{"formula": "amorphous Hf28.8Sr11.8O39.9N19.6", "xc": "ML-r²SCAN with HSE06's shift", "remark": "a learned potential made the glass; this method failed a lab check", "predicted E_g (Tauc) [eV]": 3.59}
{"formula": "amorphous Ge11As6S83", "xc": "ML-r²SCAN with HSE06's shift", "remark": "a learned potential made the glass; this method failed a lab check", "predicted E_g (Tauc) [eV]": 2.42}
{"formula": "amorphous Si41Ni40Y19 oxide", "xc": "ML-r²SCAN with HSE06's shift", "remark": "a learned potential made the glass; this method failed a lab check", "predicted E_g (Tauc) [eV]": 5.04}
{"formula": "amorphous Ga88Sc12 oxynitride with 50% N", "xc": "ML-r²SCAN with HSE06's shift", "remark": "a learned potential made the glass; this method failed a lab check", "predicted E_g (Tauc) [eV]": 2.87}
{"formula": "amorphous Y31.6Ga6Lu2.4O60", "xc": "ML-r²SCAN with HSE06's shift", "remark": "a learned potential made the glass; this method failed a lab check", "predicted E_g (Tauc) [eV]": 4.97}
{"formula": "amorphous Si24.5B6.5Zn5.1O63.9", "xc": "ML-r²SCAN with HSE06's shift", "remark": "a learned potential made the glass; this method failed a lab check", "predicted E_g (Tauc) [eV]": 5.78}
{"formula": "amorphous Sn24.3Ga5Zn3.2In3.2O64.2", "xc": "ML-r²SCAN with HSE06's shift", "remark": "a learned potential made the glass; this method failed a lab check", "predicted E_g (Tauc) [eV]": 2.25}
{"formula": "amorphous Al37.9Ba9.7B3.6O2.4N46.3", "xc": "ML-r²SCAN with HSE06's shift", "remark": "a learned potential made the glass; this method failed a lab check", "predicted E_g (Tauc) [eV]": 3.34}
{"formula": "amorphous arsenic-boron (49 at.% As and 51 at.% B)", "xc": "ML-r²SCAN with HSE06's shift", "remark": "a learned potential made the glass; this method failed a lab check", "predicted E_g (Tauc) [eV]": 1.98}
{"formula": "amorphous Sn47Zn27W18S8 oxide", "xc": "ML-r²SCAN with HSE06's shift", "remark": "a learned potential made the glass; this method failed a lab check", "predicted E_g (Tauc) [eV]": 3.50}
{"formula": "amorphous Hf26Si7.3O66.7", "xc": "ML-r²SCAN with HSE06's shift", "remark": "a learned potential made the glass; this method failed a lab check", "predicted E_g (Tauc) [eV]": 5.67}
{"formula": "amorphous Sr26.2La19O54.8", "xc": "ML-r²SCAN with HSE06's shift", "remark": "a learned potential made the glass; this method failed a lab check", "predicted E_g (Tauc) [eV]": 4.19}
{"formula": "amorphous Al28Se72", "xc": "ML-r²SCAN with HSE06's shift", "remark": "a learned potential made the glass; this method failed a lab check", "predicted E_g (Tauc) [eV]": 1.87}
{"formula": "amorphous B28.2P8.4O63.4", "xc": "ML-r²SCAN with HSE06's shift", "remark": "a learned potential made the glass; this method failed a lab check", "predicted E_g (Tauc) [eV]": 7.68}
{"formula": "amorphous Al28.6Ga6.6Ta3.5O61.4", "xc": "ML-r²SCAN with HSE06's shift", "remark": "a learned potential made the glass; this method failed a lab check", "predicted E_g (Tauc) [eV]": 5.14}
{"formula": "amorphous germanium-tellurium-sulfur (6 at.% Ge, 82 at.% Te and 12 at.% S)", "xc": "ML-r²SCAN with HSE06's shift", "remark": "a learned potential made the glass; this method failed a lab check", "predicted E_g (Tauc) [eV]": 0.54}
{"formula": "amorphous tin-germanium-tellurium-selenium (39 at.% Sn, 9 at.% Ge, 15 at.% Te and 37 at.% Se)", "xc": "ML-r²SCAN with HSE06's shift", "remark": "a learned potential made the glass; this method failed a lab check", "predicted E_g (Tauc) [eV]": 0.67}
{"formula": "amorphous Si26.3Te7O66.7", "xc": "ML-r²SCAN with HSE06's shift", "remark": "a learned potential made the glass; this method failed a lab check", "predicted E_g (Tauc) [eV]": 4.39}
{"formula": "amorphous Al26Te11.7O62.3", "xc": "ML-r²SCAN with HSE06's shift", "remark": "a learned potential made the glass; this method failed a lab check", "predicted E_g (Tauc) [eV]": 4.10}
{"formula": "amorphous Ga32Ti47S21", "xc": "ML-r²SCAN with HSE06's shift", "remark": "a learned potential made the glass; this method failed a lab check", "predicted E_g (Tauc) [eV]": 2.76}
{"formula": "amorphous La22.5Y6.1Hf5.7Zr3.8O61.9", "xc": "ML-r²SCAN with HSE06's shift", "remark": "a learned potential made the glass; this method failed a lab check", "predicted E_g (Tauc) [eV]": 5.18}
{"formula": "amorphous Hf14.5Al11.6Zr9.2O64.7", "xc": "ML-r²SCAN with HSE06's shift", "remark": "a learned potential made the glass; this method failed a lab check", "predicted E_g (Tauc) [eV]": 5.41}
{"formula": "amorphous Y16.6Al15.1Hf6.9O61.4", "xc": "ML-r²SCAN with HSE06's shift", "remark": "a learned potential made the glass; this method failed a lab check", "predicted E_g (Tauc) [eV]": 5.70}
{"formula": "amorphous Ga49Zr31Al20 oxide", "xc": "ML-r²SCAN with HSE06's shift", "remark": "a learned potential made the glass; this method failed a lab check", "predicted E_g (Tauc) [eV]": 4.87}